Surrogate-model predictions

Calculations on a tetragonal ZrS(001)/rhombohedral BaSiF<sub>6</sub>(10-10) junction with estimated r²SCAN+rVV10 (remark: this method failed a lab check: work of separation) yield a work of separation (WoS) of 0.43 J m-2.
With estimated r²SCAN+rVV10, we obtain for a cubic LuNiSb(100)/cubic KMgF<sub>3</sub>(100) junction a work of separation (WoS) of 0.63 J m-2.
With estimated r²SCAN+rVV10, we obtain for a hexagonal NaO(10-10)/cubic Li<sub>2</sub>Se(110) junction a work of separation (WoS) of 1.28 J m-2.
Calculations on Pm-3m TiRu(110) on Fd-3m LiGa(111) with estimated r²SCAN+rVV10 yield a work of separation (WoS) of 2.59 J m-2.
Calculations on a rhombohedral LiPb(10-11)/cubic Pd<sub>13</sub>Te<sub>3</sub>(100) junction with estimated r²SCAN+rVV10 yield a work of separation (WoS) of 2.32 J m-2.
With estimated r²SCAN+rVV10, we obtain for Fdd2 Y3Ge5(001) on P21/c Pd7Se2(001) a work of separation (WoS) of 2.76 J m-2.
Calculations on a L12 Ni<sub>3</sub>Si(100)/cubic Mo<sub>3</sub>Ge(110) junction with estimated r²SCAN+rVV10 yield a work of separation (WoS) of 5.07 J m-2.
With estimated r²SCAN+rVV10, we obtain for a cubic Ca(111)/hexagonal Pm(0001) junction a work of separation (WoS) of 1.3 J m-2.
With estimated r²SCAN+rVV10, we obtain for a tetragonal KN<sub>3</sub>(100)/cubic Si(111) junction a work of separation (WoS) of 0.82 J m-2.
With estimated r²SCAN+rVV10, we obtain for an orthorhombic CrB(111)/fluorite-type NiSi<sub>2</sub>(110) junction a work of separation (WoS) of 3.07 J m-2.
With estimated r²SCAN+rVV10, we obtain for Fd-3m LaPt2(111) on R-3m B13C2(0001) a work of separation (WoS) of 4.16 J m-2.
With estimated r²SCAN+rVV10, we obtain for a tetragonal NbP(103)/fcc Al(100) junction a work of separation (WoS) of 2.23 J m-2.
With estimated r²SCAN+rVV10, we obtain for a β-YSF(10-10)/cubic AlP(110) junction a work of separation (WoS) of 0.94 J m-2.
Calculations on P6/mmm LaZn5(10-10) on Cmc21 Bi2GeO5(110) with estimated r²SCAN+rVV10 (remark: this method failed a lab check: work of separation) yield a work of separation (WoS) of 2.35 J m-2.
Calculations on a hexagonal SrPd<sub>5</sub>(10-10)/cubic ZnSe(100) junction with estimated r²SCAN+rVV10 (remark: this method failed a lab check: work of separation) yield a work of separation (WoS) of 1.66 J m-2.
With estimated r²SCAN+rVV10, we obtain for Ir(001) on Sr-ended SrHfO3(101) (orthorhombic perovskite structure) (remark: this method failed a lab check: a work of adhesion's change between two substrates) an interfacial cleavage energy of 1.36 J m-2.
Calculations on an enargite Cu<sub>3</sub>AsS<sub>4</sub>(010)/α-GaGeTe(0001) junction with estimated r²SCAN+rVV10 yield a work of separation (WoS) of 0.29 J m-2.
With estimated r²SCAN+rVV10, we obtain for a 4H-CdBr<sub>2</sub>(0001) [4H polytype]/orthorhombic InS(010) junction a work of separation (WoS) of 0.18 J m-2.
Calculations on a tetragonal Hf<sub>3</sub>Si<sub>2</sub>(100)/orthorhombic OsP<sub>2</sub>(010) junction with estimated r²SCAN+rVV10 (remark: this method failed a lab check: work of separation) yield a work of separation (WoS) of 3.35 J m-2.
With estimated r²SCAN+rVV10, we obtain for an orthorhombic SrN<sub>6</sub>(113)/rhombohedral GeTe(11-20) junction a work of separation (WoS) of 0.29 J m-2.
Calculations on I4/mmm NbGa3(101) on I4/mmm NbPd3(001) with estimated r²SCAN+rVV10 yield a work of separation (WoS) of 3.76 J m-2.
With estimated r²SCAN+rVV10, we obtain for Mg(0001) deposited on BiOCl(001) (matlockite type) (remark: this method failed a lab check: a work of adhesion's change between two substrates) an interfacial cleavage energy of 0.33 J m-2.
Calculations on a rhombohedral LaCuO<sub>3</sub>(10-14)/tetragonal Zr<sub>3</sub>Ge(100) junction with estimated r²SCAN+rVV10 yield a work of separation (WoS) of 5.67 J m-2.
With estimated r²SCAN+rVV10, we obtain for a hexagonal Nb<sub>2</sub>GaC(0001)/trigonal BaSb<sub>2</sub>O<sub>6</sub>(10-12) junction (remark: this method failed a lab check: work of separation) a work of separation (WoS) of 3.28 J m-2.
Calculations on a tetragonal SrGa<sub>4</sub>(103)/antiperovskite Na<sub>3</sub>OCl(110) junction with estimated r²SCAN+rVV10 (remark: this method failed a lab check: work of separation) yield a work of separation (WoS) of 0.74 J m-2.
With estimated r²SCAN+rVV10, we obtain for Rh(001) deposited on Mo-terminated Mo<sub>3</sub>Si(110) (A15 type) (remark: this method has passed no lab check, and failed one on pairs that react) an interfacial cleavage energy of 5.58 J m-2.
Calculations on Fm-3m Co2FeGa(100) on Pm-3m FeNi3(110) with estimated r²SCAN+rVV10 yield a work of separation (WoS) of 4.7 J m-2.
Calculations on Pnma SrRuO3(100) on F-43m ScPtSb(110) with estimated r²SCAN+rVV10 (remark: this method failed a lab check: work of separation) yield a work of separation (WoS) of 1.87 J m-2.
With estimated r²SCAN+rVV10, we obtain for Fd-3m HfMo2(110) on I4/mmm TaNi2(001) a work of separation (WoS) of 4.73 J m-2.
Calculations on Pnnm Pd2B(010) on Pnnm InS(010) with estimated r²SCAN+rVV10 (remark: this method failed a lab check: work of separation) yield a work of separation (WoS) of 1.72 J m-2.
Calculations on P63/mmc Ru(0001) on R-3 NaBiO3(0001) with estimated r²SCAN+rVV10 (remark: this method failed a lab check: work of separation) yield a work of separation (WoS) of 3.66 J m-2.
With estimated r²SCAN+rVV10, we obtain for P63/mmc NiSb(0001) on Imma Ca3GeO(110) (remark: this method failed a lab check: work of separation) a work of separation (WoS) of 2.18 J m-2.